Machine-learning estimates, not calculations

* 4H-SiC, Br_Si substitution next to a Ga_C substitution: surrogate HSE06 binding energy when E_F lies at the conduction band's bottom 0.76 eV
* theta-Al2O3, substitutional Si on the Al sublattice beside a Sb_Al substitution: surrogate HSE06 complex binding energy for total charge +1 0.26 eV
* zinc-blende GaP, nearest-neighbour configuration of Si at a site normally held by Ga and Ge substituting for Ga: ML-predicted HSE06 binding energy with pair and constituents neutral -0.33 eV
* silicon, Ag_Si substitutional defect as a nearest neighbour of an extra Cu atom between lattice sites: estimated HSE06 binding energy (positive if they attract) (Fermi level at the conduction band's bottom) 1.25 eV
* bixbyite In2O3 (space group Ia-3), extra In atom between lattice sites next to Lu on the In sublattice: surrogate HSE06 neutral-state association energy 0.24 eV
* HfO2 (space group Pca21), Cd_Hf-Fe_Hf complex: estimated HSE06 binding energy with pair and constituents neutral 0.63 eV
* 2H-WS2, Mg_W-Ta_W pair: surrogate HSE06 binding energy (positive if they attract) (Mg_W(-3) + Ta_W(-1) → Mg_W–Ta_W(-4)) -1.51 eV
* β-Si3N4, Sn on Si's site next to interstitial Be: surrogate HSE06 binding energy (positive if they attract) (Sn_Si(0) + Be_i(+2) → Sn_Si–Be_i(+2)) 0.2 eV
* m-ZrO2, 1NN complex of a vacancy on the O sublattice with interstitial N: ML-estimated HSE06 complex binding energy, v_O(0) + N_i(-2) → v_O–N_i(-2) 1.24 eV
* zinc-blende CdTe (space group F-43m), complex of Nb substituting for Cd and P at a Cd site: ML-estimated HSE06 binding energy for Nb_Cd(+1) + P_Cd(-1) → Nb_Cd–P_Cd(0) 0.5 eV
* InGaZnO4 (space group P2/m), Y occupying one In site paired with a vacancy on the In sublattice at nearest-neighbour distance, an ordered alloy: estimated HSE06 energy lowering upon pairing, Y_In(0) + v_In(0) → Y_In–v_In(0) 0.19 eV
* zinc-blende ZnTe, Cl-on-Te substitution directly beside S occupying one Te site: estimated HSE06 binding energy with the Fermi level at mid-gap 0.18 eV
* β-Ga2O3, complex of a Cd_Ga substitution and a Ni_i interstitial: ML-estimated HSE06 complex binding energy, Cd_Ga(0) + Ni_i(+2) → Cd_Ga–Ni_i(+2) 0.46 eV
* zinc-blende GaAs (space group F-43m), Mo substituting for Ga paired with a single Li atom replacing Ga at nearest-neighbour distance: ML-estimated HSE06 binding energy of the pair in charge state +1 0.87 eV
* 2H-MoS2 (space group P63/mmc), Ta on Mo's site next to interstitial Li: ML-estimated HSE06 energy gain upon Ta_Mo(-1) + Li_i(+1) → Ta_Mo–Li_i(0) 0.37 eV
* hexagonal BN, substitutional P on the N site with the P-on-B substitution as its nearest neighbour: ML-predicted HSE06 energy gain upon P_B(+2) + P_N(0) → P_B–P_N(+2) 1.04 eV
* cubic Y2O3 (space group Ia-3), Ge occupying one Y site with Cd at a site normally held by Y as its nearest neighbour: estimated HSE06 binding energy (Fermi level at mid-gap) 0.62 eV
* wurtzite GaN (space group P63mc), extra H atom between lattice sites with Si substituting for N as its nearest neighbour: surrogate HSE06 neutral binding energy 3.12 eV
* 2H-WSe2 (space group P63/mmc), F_Se substitutional defect as a nearest neighbour of one Al atom in place of a host W atom: estimated HSE06 binding energy (positive if they attract) (Al_W(-2) + F_Se(0) → Al_W–F_Se(-2)) 1.93 eV
* rhombohedral LaAlO3, tin substituting for lanthanum next to yttrium substituting for aluminum: ML-predicted HSE06 binding energy (attraction positive) for Sn_La(+1) + Y_Al(0) → Sn_La–Y_Al(+1) 0.4 eV
* A-type La2O3, C on La's site next to P on O's site: estimated HSE06 binding energy of the +8 complex 1.75 eV
* HfZrO4 (space group Pc), Y on Hf's site next to a vacancy of Hf, an ordered alloy: ML-HSE06 binding energy (positive if they attract) (Fermi level at the host's own trapped hole's level) 1.13 eV
* MgO (space group Fm-3m), V_O-Ni_i pair: estimated HSE06 binding energy (positive if they attract) (between neutral defects) 1 eV
* C (space group Fd-3m), Te on C's site next to a vacancy of C: ML-predicted HSE06 energy released by the reaction Te_C(0) + v_C(-2) → Te_C–v_C(-2) 10.82 eV